Approximate values from a learned model for real and hypothetical materials.

Calculations on antisite Sb on the Ca sublattice in Ca4Sb2Te [I-42d] with ML-r²SCAN with HSE06 band edges (remark: further charges may be stable) yield a (0/−1) defect level above the top of the valence band of 0.85 eV.
Calculations on Zn incorporated on the Sb sublattice in TmSbO4 [Im-3m] with ML-r²SCAN with HSE06 band edges (remark: further charges may be stable; 4f levels left out) yield a (0/−1) defect level above the top of the valence band of 1.15 eV.
Calculations on antisite P on the Ba sublattice in Ba3Sc2P4 [C2/c] with ML-HSE (remark: further charges may be stable) yield a (0/−1) defect level above the top of the valence band of 0.97 eV.
With ML-HSE, we obtain for the S vacancy in DyCu3S3 [R-3] (remark: further charges may be stable; 4f levels left out) a (0/−1) defect level above the top of the valence band of 2.00 eV.
With ML-HSE, we obtain for Y incorporated on the Cd sublattice in cadmium germanium arsenide [I-42d] (remark: further charges may be stable) a (0/−1) defect level above the top of the valence band of 0.82 eV.
With ML-HSE, we obtain for N incorporated on the O sublattice in dolomite-type CaSn(BO3)2 (remark: further charges may be stable) a (0/−1) defect level above the top of the valence band of 3.18 eV.
With ML-HSE, we obtain for Cu vacancy in Cu2ZnGeO4 [I-42m] (remark: further charges may be stable) a (0/−1) defect level above the top of the valence band of 0.30 eV.
With ML-r²SCAN with HSE06 band edges, we obtain for Al incorporated on the Ge sublattice in GeSi2O6 [C2/c] (remark: further charges may be stable) a (0/−1) defect level above the top of the valence band of 2.40 eV.
With ML-HSE, we obtain for N incorporated on the Se sublattice in CuAlSeS [I212121] (remark: further charges may be stable) a (0/−1) defect level above the top of the valence band of 0.48 eV.
With ML-r²SCAN with HSE06 band edges, we obtain for N incorporated on the O sublattice in orthorhombic La2TiO5 (remark: further charges may be stable) a (0/−1) defect level above the top of the valence band of 2.00 eV.
With ML-r²SCAN+rVV10 with HSE06 band edges, we obtain for vanadium incorporated on the Mg sublattice in AgMg2AlTe4 [I-42m] (remark: further charges may be stable) a (0/−1) defect level above the top of the valence band of 2.58 eV.
Calculations on Zn incorporated on the Sc sublattice in scandium disilicate [C2/m] with ML-r²SCAN with HSE06 band edges (remark: further charges may be stable) yield a (0/−1) defect level above the top of the valence band of 1.63 eV.
Calculations on Zn incorporated on the Ca sublattice in CaGeSiO5 [C2/c] with ML-DD-RSH-CAM (remark: further charges may be stable) yield a (0/−1) defect level above the top of the valence band of 6.52 eV.
With ML-r²SCAN with HSE06 band edges, we obtain for K incorporated on the Ba sublattice in stillwellite-type barium borophosphate (remark: further charges may be stable) a (0/−1) defect level above the top of the valence band of 1.39 eV.
With ML-r²SCAN+rVV10 with HSE06 band edges, we obtain for Li incorporated on the Cd sublattice in ordered Zn0.5Cd0.5Te [Cm] (remark: further charges may be stable) a (0/−1) defect level above the top of the valence band of 0.04 eV.
With ML-HSE, we obtain for N on O's site in GeSi3O8 [P3221] (remark: further charges may be stable) a (0/−1) defect level above the top of the valence band of 3.54 eV.